Surrogate-model predictions for possibly hypothetical materials (not calculations):

When tetragonal ordered Zr₃In₀.₅Ga₀.₅ in No. 123 is calculated with ML-r2SCAN, the Drude plasma frequency calculated with r2SCAN is 3.41 eV.

We ran ML-r2SCAN on monoclinic Ca₂AgGe₂ in No. 15 and found that its free-carrier plasma frequency is 2.89 eV.

We ran ML-r2SCAN on monoclinic Zn₁₅Ru₄Rh₆Au₅ in No. 10 and found that its Drude plasma frequency calculated with r2SCAN is 3.53 eV.

We ran ML-r2SCAN on Mg6Zn5 in Immm and found that its free-carrier plasma frequency is 6.25 eV.

We ran ML-r2SCAN on orthorhombic YbPtInGa in No. 36 and found that its free-carrier plasma frequency is 3.82 eV.

We ran ML-r2SCAN on orthorhombic CaY₁₅Si₁₆ in No. 35 and found that its free-carrier plasma frequency is 2.45 eV.

When TaVSbTe6 in P-31c is calculated with ML-r²SCAN+rVV10, the free-carrier plasma frequency is 1.37 eV.

When AlMnCoGa in Pmmm is calculated with ML-r2SCAN, the free-carrier plasma frequency is 4.08 eV.

When tetragonal Ir₅CuAl₄ in No. 123 is calculated with ML-r2SCAN, the free-carrier plasma frequency is 4.76 eV.

We ran ML-r2SCAN on SrAl4Sn12Pd3 in Immm and found that its free-carrier plasma frequency is 3.47 eV.

We ran ML-r2SCAN on rhombohedral CdPd₁₇Pt₆Pb in No. 166 and found that its free-carrier plasma frequency is 3.64 eV.

We ran ML-r2SCAN on orthorhombic HfPb₂ in No. 70 and found that its free-carrier plasma frequency is 4.76 eV.

When tetragonal YTaIn₃Ag₂Se₂O₆ in No. 99 is calculated with ML-r²SCAN+rVV10, the free-carrier plasma frequency is 2.59 eV.

When rhombohedral SrEu₇Er₈Te₁₆ in No. 166 is calculated with ML-r²SCAN+rVV10, the free-carrier plasma frequency is 1.59 eV.

We ran ML-r²SCAN, from the Fermi surface on tetragonal Sc₂NiC in No. 123 and found that its average Drude plasma frequency is 3.60 eV.

We ran ML-r2SCAN on orthorhombic IrCuZn₄ in No. 63 and found that its free-carrier plasma frequency is 5.20 eV.

When hexagonal MnCoCuSb in No. 187 is calculated with ML-r2SCAN, the free-carrier plasma frequency is 3.68 eV.

We ran ML-r2SCAN on trigonal CaIrV₂O₈ in No. 164 and found that its free-carrier plasma frequency is 0.97 eV.

We ran ML-r2SCAN on MgPd2In2 in C2/c and found that its free-carrier plasma frequency is 5.23 eV.

When orthorhombic Sc₃GeSe₂ in No. 71 is calculated with ML-r2SCAN, the free-carrier plasma frequency is 3.94 eV.

When Sc3Ti4Zn2 in C2/m is calculated with ML-r2SCAN, the free-carrier plasma frequency is 1.58 eV.

When Ti2RhAgAl2 in P-6m2 is calculated with ML-r2SCAN, the free-carrier plasma frequency is 3.27 eV.

We ran ML-r2SCAN on monoclinic RbBa(CO₃)₂ in No. 15 and found that its free-carrier plasma frequency is 0.54 eV.

We ran ML-r²SCAN+rVV10 on tetragonal PbZnO in No. 129 and found that its free-carrier plasma frequency is 3.68 eV.